Learned estimates of DFT results for possibly hypothetical materials (not simulated directly)

When the point defect Hg_{Zn} in monoclinic HgZn2Se3 [Cc, monoclinic] (at the chemical potential limit most favorable to the defect) is calculated with ML-r2SCAN+rVV10 with HSE06 band edges (remark: further charges may be stable), the formation energy with Fermi level in mid gap is 0.13 eV.
When Sc on La's site in LaScO3 [R3c] is calculated with an ML model of the study of a defect (r2SCAN, against HSE06's band edges) (remark: further charges may be stable), the defect's formation energy in mid-gap, under the growth that favours it is 1.35 eV.
When the point defect La_{Zr} in rhombohedral BaZrO3 [R-3c, rhombohedral] (at the chemical potential limit most favorable to the defect) is calculated with ML-r2SCAN with HSE06 band edges (remark: further charges may be stable), the formation energy with Fermi level in mid gap is 0.89 eV.
When the point defect H_{i} in rhombohedral Zn4Se3S [R3m, rhombohedral] is calculated with an ML model of the study of a defect (r2SCAN, against HSE06's band edges) (remark: further charges may be stable), the defect's formation energy in mid-gap, under the growth that favours it is 2.02 eV.
When the point defect Fe_{In} in orthorhombic InAl4Sb5 [Imm2, orthorhombic] (at the chemical potential limit most favorable to the defect) is calculated with ML-r2SCAN+rVV10 with HSE06 band edges (remark: further charges may be stable), the formation energy with Fermi level in mid gap is 1.11 eV.
When the point defect H_{i} in orthorhombic SrH2 [Pnma, orthorhombic] (at the chemical potential limit most favorable to the defect) is calculated with ML-r2SCAN with HSE06 band edges (remark: further charges may be stable), the formation energy with Fermi level in mid gap is 1.14 eV.
When interstitial N in Al2BiP [I-42d] is calculated with an ML model of the study of a defect (r2SCAN+rVV10, against HSE06's band edges) (remark: further charges may be stable), the defect's formation energy in mid-gap, under the growth that favours it is 3.60 eV.
When the point defect Ti_{i} in tetragonal In2AlSb3 [I-4m2, tetragonal] (at the chemical potential limit most favorable to the defect) is calculated with ML-r2SCAN+rVV10 with HSE06 band edges (remark: further charges may be stable), the formation energy with Fermi level in mid gap is 2.19 eV.
We ran an ML model of the study of a defect (r2SCAN+rVV10, against HSE06's band edges) on the point defect B_{P} in monoclinic LiAg2P3S9 [C2/m, monoclinic] (remark: further charges may be stable) and found that its defect's formation energy in mid-gap, under the growth that favours it is 0.83 eV.
When Se on O's site in Lu6WO12 [R-3] (in the growth that favours it most) is calculated with ML-r2SCAN with HSE06 band edges (remark: further charges may be stable), the formation energy with Fermi level in mid gap is 2.43 eV.
We ran ML-r2SCAN with HSE06 band edges on the point defect N_{S} in orthorhombic HgZn2S3 [Fdd2, orthorhombic] (at the chemical potential limit most favorable to the defect) (remark: further charges may be stable) and found that its formation energy with Fermi level in mid gap is 3.35 eV.
When the point defect H_{i} in monoclinic InNbO4 is calculated with an ML model of the study of a defect (r2SCAN, against HSE06's band edges, with one trapped carrier's self-interaction removed) (remark: further charges may be stable), the defect's formation energy in mid-gap, under the growth that favours it is -0.09 eV.
We ran ML-r2SCAN with HSE06 band edges on the point defect Te_{Nb} in rhombohedral Ba4Nb2TeO12 [R3m, rhombohedral] (at the chemical potential limit most favorable to the defect) (remark: further charges may be stable) and found that its formation energy with Fermi level in mid gap is -0.46 eV.
We ran ML-r2SCAN with HSE06 band edges on the point defect Cl_{O} in orthorhombic Mg2TiO4 [Pbam, orthorhombic] (at the chemical potential limit most favorable to the defect) (remark: further charges may be stable) and found that its formation energy with Fermi level in mid gap is 0.60 eV.
When the point defect H_{i} in orthorhombic BaZn2O3 [Cmc21, orthorhombic] is calculated with an ML model of the study of a defect (r2SCAN, against HSE06's band edges) (remark: further charges may be stable), the defect's formation energy in mid-gap, under the growth that favours it is 0.39 eV.
We ran ML-r2SCAN with HSE06 band edges on the point defect Ba_{K} in tetragonal K2(N3)I [P4/mbm, tetragonal] (at the chemical potential limit most favorable to the defect) (remark: further charges may be stable) and found that its formation energy with Fermi level in mid gap is 0.01 eV.
We ran ML-r2SCAN with HSE06 band edges on the point defect V_{Hf} in cubic Ac2Hf2O7 [Fd-3m, cubic] (at the chemical potential limit most favorable to the defect) (remark: further charges may be stable) and found that its formation energy with Fermi level in mid gap is 2.62 eV.
When the point defect V_{Sr} in monoclinic RaSrNiO3 [C2/m, monoclinic] (at the chemical potential limit most favorable to the defect) is calculated with ML-r2SCAN with HSE06 band edges (remark: further charges may be stable), the formation energy with Fermi level in mid gap is 1.15 eV.
We ran ML-r2SCAN with HSE06 band edges on Mg on Y's site in YSc3Se6 [P21/m] (in the growth that favours it most) (remark: further charges may be stable) and found that its formation energy with Fermi level in mid gap is 0.50 eV.
We ran an ML model of the study of a defect (r2SCAN, against HSE06's band edges) on the point defect H_{i} in monoclinic Cu2GeS3 [Cc, monoclinic] (remark: further charges may be stable) and found that its defect's formation energy in mid-gap, under the growth that favours it is 1.68 eV.
When O vacancy in SrZr4O9 [P321] (in the growth that favours it most) is calculated with ML-r2SCAN with HSE06 band edges (remark: further charges may be stable), the formation energy with Fermi level in mid gap is -1.57 eV.
We ran ML-r2SCAN with HSE06 band edges on the point defect Sb_{Li} in rhombohedral LiCa3SbO6 [R-3c, rhombohedral] (at the chemical potential limit most favorable to the defect) (remark: further charges may be stable) and found that its formation energy with Fermi level in mid gap is 2.22 eV.
When the point defect Li_{Sn} in orthorhombic Li2SnSe3 [Imm2, orthorhombic] (at the chemical potential limit most favorable to the defect) is calculated with ML-r2SCAN+rVV10 with HSE06 band edges (remark: further charges may be stable), the formation energy with Fermi level in mid gap is 1.61 eV.
When the point defect V_{S} in tetragonal Cd2AuAlS4 [I-42m, tetragonal] (at the chemical potential limit most favorable to the defect) is calculated with ML-r2SCAN with HSE06 band edges (remark: further charges may be stable), the formation energy with Fermi level in mid gap is 2.10 eV.
We ran ML-r2SCAN with HSE06 band edges on the point defect F_{O} in hexagonal perovskite Ba5Ta4O15 (at the chemical potential limit most favorable to the defect) (remark: further charges may be stable) and found that its formation energy with Fermi level in mid gap is -1.31 eV.
When the point defect V_{O} in monoclinic Cu3(TeO3)2Cl2 [C2/m, monoclinic] (at the chemical potential limit most favorable to the defect) is calculated with ML-r2SCAN with HSE06 band edges (remark: further charges may be stable), the formation energy with Fermi level in mid gap is 1.21 eV.
We ran ML-r2SCAN with HSE06 band edges on Ga vacancy in Cu2GaRhO4 [P-3m1] (in the growth that favours it most) (remark: further charges may be stable) and found that its formation energy with Fermi level in mid gap is 2.22 eV.
When the point defect H_{i} in monoclinic Be2Sn2As3P [C2, monoclinic] (at the chemical potential limit most favorable to the defect) is calculated with ML-r2SCAN with HSE06 band edges (remark: further charges may be stable), the formation energy with Fermi level in mid gap is 1.90 eV.
When the point defect Mo_{H} in tetragonal Mg2WH8 [I-42m, tetragonal] (at the chemical potential limit most favorable to the defect) is calculated with ML-r2SCAN with HSE06 band edges (remark: further charges may be stable), the formation energy with Fermi level in mid gap is 5.12 eV.
We ran ML-r2SCAN+rVV10 with HSE06 band edges on the point defect Pt_{S} in orthorhombic SrS3 [Aea2, orthorhombic] (at the chemical potential limit most favorable to the defect) (remark: further charges may be stable) and found that its formation energy with Fermi level in mid gap is 1.55 eV.
When the point defect Ni_{Ti} in cubic TiSiO4 [F-43m, cubic] (at the chemical potential limit most favorable to the defect) is calculated with ML-r2SCAN with HSE06 band edges (remark: further charges may be stable), the formation energy with Fermi level in mid gap is 2.33 eV.
When Zn on Cu's site in Ag2CuPO4 [P1] is calculated with an ML model of the study of a defect (r2SCAN, against HSE06's band edges) (remark: further charges may be stable), the defect's formation energy in mid-gap, under the growth that favours it is 0.69 eV.